Machine-learning estimates (not simulated directly).

With ML-r2SCAN+rVV10, we obtain for amorphous Hf60C32N8 at 2.060 g/cm³ (remark: a learned potential made the glass) a modulus of elasticity of 161 GPa.
With ML-r2SCAN+rVV10, we obtain for tetragonal SmTi3Ag7S11 (space group I-42m) an electron band mass of 2.12 m_e.
With an ML model of the study of adsorption in HSE06+D4 (starting from r2SCAN's structures), we obtain for the (1 -1 0) facet of triclinic ZrGaO3 (space group P-1) an energy of adsorption of OH from the D4-corrected HSE06 hybrid functional of 0.38 eV.
With ML-DFT-r2SCAN, we obtain for hexagonal Mg4RuIrSi2 (space group P-6m2) a modulus of elasticity in shear of 65 GPa.